## Al₀.₈₁₂₅Ga₀.₁₈₇₅As₀.₈₇₅Sb₀.₁₂₅/In₀.₂₅Al₀.₇₅As₀.₄₃₇₅P₀.₅₆₂₅ on Ge(110)
ML-HSE06+SOC results
remark: this method failed a lab check
electron barrier from the first layer into the second: -0.04 eV

## In₀.₅Al₀.₁₈₇₅Ga₀.₃₁₂₅As/Zn₀.₃₁₂₅Mg₀.₆₈₇₅Se₀.₁₈₇₅Te₀.₈₁₂₅ on In₀.₅Ga₀.₅As(001)
ML-HSE06+SOC results
remark: this method failed a lab check
electron barrier from the first layer into the second: 1.03 eV